Learned estimates of DFT results for possibly hypothetical materials.

We ran ML-DFT (r2SCAN) on Y2Ag5Zn5 (Cm, no. 8) and found that its imaginary part of the interband dielectric function at 2 eV is 11.7.
We ran ML-DFT (r2SCAN) on Ta2Nb12Si9Mo (I4/mcm) and found that its imaginary part of the interband dielectric function at 2 eV is 22.6.
We ran ML-DFT (r2SCAN) on Pd3BeGe2 (Ibam) and found that its imaginary part of the interband dielectric function at 2 eV is 17.0.
We ran ML-DFT (r2SCAN) on Sr8Sc4Al15Ag6 (P4/nmm, no. 129) and found that its imaginary part of the interband dielectric function at 2 eV is 19.1.
When Ca3Sc2Ti2Nb2Zn2Pd6 (Pmmm) is calculated with ML-DFT (r2SCAN), the imaginary part of the interband dielectric function at 2 eV is 18.4.
When Pr3Pt4 (R-3, no. 148) is calculated with ML-DFT (r2SCAN), the imaginary part of the interband dielectric function at 2 eV is 20.6.
When Mn21Cu5Si21NiRu14 (P-3m1) is calculated with ML-DFT (r2SCAN), the imaginary part of the interband dielectric function at 2 eV is 20.4.
When NiIr2Zn (Cm) is calculated with ML-DFT (r2SCAN), the imaginary part of the interband dielectric function at 2 eV is 30.7.
We ran ML-DFT (r2SCAN) on LaEuZn2Ge3Pd2 (P2_1/m, no. 11) and found that its imaginary part of the interband dielectric function at 2 eV is 14.8.
When Ba2PtRhSn4 (Amm2, no. 38) is calculated with ML-DFT (r2SCAN), the imaginary part of the interband dielectric function at 2 eV is 10.8.
We ran ML-DFT (r2SCAN) on CoGdAuSn (F-43m, no. 216) and found that its imaginary part of the interband dielectric function at 2 eV is 19.3.
We ran ML-DFT (r2SCAN) on ThNi3Sn2P2 (P6_222, no. 180) and found that its imaginary part of the interband dielectric function at 2 eV is 21.8.
When Rh2NiAl4 (R-3m, no. 166) is calculated with ML-DFT (r2SCAN), the imaginary part of the interband dielectric function at 2 eV is 13.5.
When Ba4PdCu (P2/m) is calculated with ML-DFT (r2SCAN), the imaginary part of the interband dielectric function at 2 eV is 7.1.
When BaCu5Si3 (Cmcm, no. 63) is calculated with ML-DFT (r2SCAN), the imaginary part of the interband dielectric function at 2 eV is 17.6.
We ran ML-DFT (r2SCAN) on LaRh4Os4 (P4_2/n, no. 86) and found that its imaginary part of the interband dielectric function at 2 eV is 35.8.
When Ti18Mn7Bi2Sb5 (R-3) is calculated with ML-DFT (r2SCAN), the imaginary part of the interband dielectric function at 2 eV is 20.7.
We ran ML-DFT (r2SCAN) on Ti7Co13Pt (Imm2, no. 44) and found that its imaginary part of the interband dielectric function at 2 eV is 28.1.
When MgPt2B (P6_222, no. 180) is calculated with ML-DFT (r2SCAN), the imaginary part of the interband dielectric function at 2 eV is 16.7.
We ran ML-DFT (r2SCAN) on BaSr4Ca9Ag5P2 (Imm2, no. 44) and found that its imaginary part of the interband dielectric function at 2 eV is 7.0.
When Ag12Mg3Al (P4/mmm, no. 123) is calculated with ML-DFT (r2SCAN), the imaginary part of the interband dielectric function at 2 eV is 2.35.
When In2Sn15Bi4Pd3 (C2/m, no. 12) is calculated with ML-DFT (r2SCAN), the imaginary part of the interband dielectric function at 2 eV is 28.8.
We ran ML-DFT (r2SCAN) on PdGa2 (Fd-3m, no. 227) and found that its imaginary part of the interband dielectric function at 2 eV is 16.9.
We ran ML-DFT (r2SCAN) on Al6PdAu2 (P-3m1, no. 164) and found that its imaginary part of the interband dielectric function at 2 eV is 3.75.
We ran ML-DFT (r2SCAN) on V4W3Cr2 (C2/m, no. 12) and found that its imaginary part of the interband dielectric function at 2 eV is 27.4.
We ran ML-DFT (r2SCAN) on Sr8Ni3Mg2 (Cmmm) and found that its imaginary part of the interband dielectric function at 2 eV is 9.7.
When La3Mg3Ti2Fe12Rh16 (P4/mmm, no. 123) is calculated with ML-DFT (r2SCAN), the imaginary part of the interband dielectric function at 2 eV is 26.6.
When Cu4AgSbSe6 (P3m1, no. 156) is calculated with ML-DFT (r2SCAN), the imaginary part of the interband dielectric function at 2 eV is 6.10.
When CaPdAl5 (P4/mmm, no. 123) is calculated with ML-DFT (r2SCAN), the imaginary part of the interband dielectric function at 2 eV is 28.5.
When TiAl4Zn3 (P4/mmm, no. 123) is calculated with ML-DFT (r2SCAN), the imaginary part of the interband dielectric function at 2 eV is 35.4.
When Ag12ZnIn3 (P4/mmm, no. 123) is calculated with ML-DFT (r2SCAN), the imaginary part of the interband dielectric function at 2 eV is 5.77.
We ran ML-DFT (r2SCAN) on Zn3In15Ga5HgSe16 (C2/m) and found that its imaginary part of the interband dielectric function at 2 eV is 11.5.